The following values are all machine-learning estimates of the named functional's results, rather than calculations or measurements. Some random noise has been added.

As for the complex formed by an Al-on-Ge substitution and a Zn interstitial (Al(Ge)–Znᵢ) in zinc-blende Si₀.₅Ge₀.₅ (chemically ordered alloy), the complex binding energy for neutral defects (positive = bound) with ML-estimated hybrid DFT (HSE06) comes out at 1.5 eV.
Modelling the TeC3V complex in elemental silicon (Si) with ML-estimated hybrid DFT (HSE06), one finds that the overall cluster binding energy (all species neutral, positive when more stable than the fully separated parts) is 4.89 eV.
The ML-estimated hybrid DFT (HSE06) result for the complex binding energy (neutral pair from neutral constituents, positive means attraction) of a Cu–B defect pair (Cu$_\text{Si}$–B$_\text{i}$) in zinc blende SiGe (F-43m, long-range-ordered alloy) is 2.19 eV.
Next is the (Hf<sub>i</sub> + La<sub>Ge</sub>) complex in zinc-blende SiGe (ordered alloy phase), where ML-estimated hybrid DFT (HSE06) puts the binding energy for neutral pair from neutral constituents (energy cost of separating the pair) at 2.8 eV.
Modelling an Au substitutional paired with a Na substitutional (Au_{Si}–Na_{Si}) in diamond cubic silicon with ML-estimated hybrid DFT (HSE06), one finds that the pair binding energy (neutral pair from neutral constituents, energy cost of separating the pair) is about 1.4 eV.
The table lists the ML-estimated hybrid DFT (HSE06) pair binding energy for neutral pair from neutral constituents (positive means attraction) for a substitutional sulfur dopant next to a substitutional tantalum dopant in Ge (germanium) as 1.8 eV.
Evaluating the binding energy (positive if they attract) (between neutral defects) for the (F_{i}–N_{Si}) defect complex in zinc blende SiGe (#216, chemically ordered alloy) with ML-estimated hybrid DFT (HSE06) gives 1.7 eV.
Evaluating the Eb (> 0 is attractive) for neutral defects for Si-site H complexed with Si-site Pd in zinc-blende SiGe (ordered alloy) with ML-estimated hybrid DFT (HSE06) gives 1.4 eV.
With ML-estimated hybrid DFT (HSE06), the pair binding energy for neutral defects (energy released on pairing) for the copper-palladium pair (Cu<sub>i</sub>–Pd<sub>Ge</sub>) in zincblende Si<sub>0.5</sub>Ge<sub>0.5</sub> (ordered alloy phase) is 1.8 eV.
When Li on Ge's site next to interstitial Hf in zinc-blende SiGe (F-43m, an ordered alloy) is treated with ML-estimated hybrid DFT (HSE06), the binding energy (positive if they attract) (between neutral defects) is about 2.9 eV.
The ML-estimated hybrid DFT (HSE06) prediction for the interstitial-to-cluster binding energy of silicon-I containing one copper atom in an interstitial position attached to the Bi4V cluster (remark: all defects neutral) is about 0.8 eV.
System: the silver–selenium complex (Ag_Ge–Se_Ge) in α-Ge; functional: ML-estimated hybrid DFT (HSE06); binding energy (positive if they attract) (between neutral defects): 1.8 eV.
The Eb (> 0 is attractive) for neutral pair from neutral constituents obtained with ML-estimated hybrid DFT (HSE06) for Br on Si's site next to Fe on Si's site in zinc-blende SiGe (F-43m, an ordered alloy) is about 2.10 eV.
